According to ML-r2SCAN, Ba2BeO3 (barium beryllium oxide) in P-1, #2 has an electronic contribution to the dielectric constant of 3.61.
According to ML-r2SCANh, SrAg2SnSe4 (strontium silver tin selenide) in P-1, #2 has an electronic contribution to the dielectric constant of 6.92.
At the ML-r2SCAN and r2SCAN+rVV10 level, BaNaSb in P63mc shows an electronic contribution to the dielectric constant of 8.3.
According to ML-HSE06, BiFe(LaO3)2 in R-3, #148 has an electronic contribution to the dielectric constant of 5.44.
At the ML-r2SCAN and HSE06 level, Nd3BeCrTe7 in P63 shows an electronic contribution to the dielectric constant of 10.1.
According to ML-r2SCAN, Lu9Zr7O22F11 in Pc has an optical dielectric constant calculated with r2SCAN of 3.82.
At the ML-HSE06 level, KGdMo2O8 (potassium gadolinium molybdenum oxide) in P2/c, #13 shows an electronic contribution to the dielectric constant of 3.48.
At the ML-r2SCAN level, BaRaY2H10 (barium radium yttrium hydride) in P4/mmm, #123 shows an electronic contribution to the dielectric constant of 4.86.